According to ML-r²SCAN, CsRbHf5N4O5 in P1 has a K_0 of 79 GPa.
At the ML-r²SCAN+rVV10 level, Ca2In2GaTe6P3 in P-42c shows a K_0 of 32.4 GPa.
At the ML-r²SCAN level, Zr15SO32 in P1 shows a K_0 of 188 GPa.
At the ML-r²SCAN level, VRe4Ge4 in Cm shows a K_0 of 197 GPa.